Estimated by a model fitted to DFT

Calculations on interstitial Ru (Ru_i) diffusion in polar orthorhombic HfO2 (space group Pca2_1) (1+ charge state) with ML-HSE06 hybrid DFT yield a migration barrier of 2.52 eV.